# Output of a DFT surrogate for real and hypothetical materials (not first-principles results)

ML-r2SCAN+rVV10 gives the CuZn (110)–Ti-terminated Mn5Si3-type Ti5Si3 (0001) interface (remark: this method failed a lab check) an interfacial work of separation of 3.03 J/m².